Rough figures, taken from calculations and perturbed at random.

Approximate DFT (r2SCAN) ε(0/2-) − Ev for the complex formed by a C dopant on an O site and a missing O atom in β-gallium(III) oxide (C2/m, #12): about 2.63 eV.
The approximate PBE0 result for the ε(5+/2+) − Ev of the complex formed by a N dopant on an O site and a Si dopant on a Ga site in β-gallium(III) oxide (C2/m, #12) (remark: N_O–Si_Ga(+5) is lower with its parts further apart; N_O–Si_Ga(+5) has rearranged away from the named sites; the host may rearrange around N_O–Si_Ga(+5); N_O–Si_Ga(+5) may not be converged) is 1.2 eV.
The entry for the complex formed by a La dopant on a Ca site and an interstitial H atom in calcium fluoride (Fm-3m, #225) (remark: the host may rearrange around La_Ca–H_i(-1); the host may rearrange around La_Ca–H_i(-2)) records the approximate PBE0 ε(-/2-) − Ev as about 8.92 eV.
Estimated ε(0/-) − Ev for the complex formed by a Ge dopant on a Si site and a Ti dopant on a Si site in β-silicon nitride (approximate PBE0): about 4.08 eV.
Note on a missing B atom in boron nitride (F-43m, #216): ε(0/-) − Ev with approximate DFT (r2SCAN) is about 2.29 eV.
In the approximate PBE0 description of the complex formed by a Lu dopant on a Hf site and an interstitial F atom in monoclinic hafnia (P2_1/c, #14) (remark: Lu_Hf–F_i(0) can rearrange into a lower defect; the host may rearrange around Lu_Hf–F_i(0); the host may rearrange around Lu_Hf–F_i(-1); Lu_Hf–F_i can rearrange into a lower defect), the ε(0/-) − Ev is 1.15 eV.
System: the complex formed by an Al dopant on a Si site and a missing N atom in sinoite (disilicon dinitride oxide) (remark: Al_Si–v_N can rearrange into a lower defect); functional: approximate hybrid DFT (HSE06); ε(0/-) − Ev: about 4.55 eV.
